Estimates, from a fitted model

Each compound, then its ML-estimated band gap [eV]
La₄SbS₉Ga: 2.27
Bi₀.₁Sb₁.₉Se₃: 1.05
Si₀.₉₆Au₀.₀₄: 0.70
Ta₅As₇O₃₀: 4.35
KMnGe₃N₃: 1.45
AgScS₂: 2.07
Cs₃Na₉Pr₆ZrS₁₇: 2.76
RbI₃: 1.69
RbAlSe₂: 3.53
Ga₀.₃In₀.₇N: 1.39
CdSe₀.₆O₀.₄ (F4̄3m): 1.44
BaCe₂V₂Sn₃O₁₅: 2.40
Pr₄Cd₃Bi₃Cl₃O₁₂: 2.75
Na₇VAs₄: 0.73
LiMg₀.₀₆Si₅.₆₁ (Pm3̄m): 0.95
Mg₂ZrO₄: 5.71
NiMo₀.₅₁W₀.₄₉O₄: 2.11
Ti₀.₉₉Ir₀.₀₁S₂: 0.75
K₂CuO₄ (I4₁/a): 1.62
MoSe₁.₉P₀.₁: 1.40
Cs₀.₃Rb₀.₇Tl₀.₉Cl₃: 2.60
Hg₀.₂Cd₃.₈GeS₆Co₀.₀₀₅: 2.45
SiTeSe1.8S2.2: 1.65
BaIn₂GeSe₆: 2.11
CsPrZnSe₃: 2.52
ZnIn₂Se₂.₅₆Te₁.₄₄: 1.70
Cd0.81Hg0.19Se: 1.00
La9BaLiO15: 5.19
Si₀.₉₆Ge₀.₀₄: 1.07
In₂ZnO₄: 3.07
Hf0.97Ti0.03Zr2Se6: 0.95
In1.96Pt0.04O3: 3.13